compound & space group & functional & result \\
\hline
Ge$_{18}$H$_8$Ag$_3$P$_3$O$_3$ & P1 & ML-r2SCAN+rVV10 & cell volume per atom 18.5 Å³/atom \\
yttrium copper phosphide (Y$_2$Cu$_2$P$_3$) & C2/m & ML-r²SCAN & minimum Drude plasma frequency over polarization directions 0.92 eV \\
Fr2AgMnF8 & Cmmm & ML-r2SCAN+U & max. atomic-sphere spin moment m$_s$ 2.58 μ_B \\
Fe-Co-Ru compound Fe$_4$Co$_3$Ru & R-3m & ML-r²SCAN & electrical resistivity times electron mean free path (ρ·λ) for transport along the best axis 12.3 ×10⁻¹⁶ Ω m² \\